Estimates for ideal, clean interfaces

Formula & Method & Remark & Work of separation per unit area [J/m²] \\
\hline
P4/mmm MnGa(001) on P-4m2 InGaP2(100) [zincblende (110)] & ML-r²SCAN+rVV10 & this method failed a lab check: work of separation & 2.38 \\
Pm-3n V3Sb(110) on Pm-3m ScAl3(100) & ML-r²SCAN+rVV10 & - & 4.18 \\
Ni$_5$Ge$_3$ (100) (C2) deposited on AgBr (100) (Fm$\bar{3}$m) & ML-r²SCAN+rVV10 & this method failed a lab check: work of separation & 1.33 \\
Fm-3m Cu(100) on Pm-3m HfRu(110) & ML-r²SCAN+rVV10 & - & 3.67 \\
CaO (100) (Fm$\bar{3}$m) deposited on KI (100) (Fm$\bar{3}$m) & ML-r²SCAN+rVV10 & - & 0.28 \\
P6/mmm MgB2(10-11) on Fm-3m Pd(111) & ML-r²SCAN+rVV10 & - & 3.81 \\
MoO$_2$ (100) (P4$_2$/mnm) deposited on Ti$_2$C (110) (Fd$\bar{3}$m) & ML-r²SCAN+rVV10 & - & 3.76 \\
KF (100) (Fm$\bar{3}$m) deposited on CaSe (100) (Fm$\bar{3}$m) & ML-r²SCAN+rVV10 & - & 0.37 \\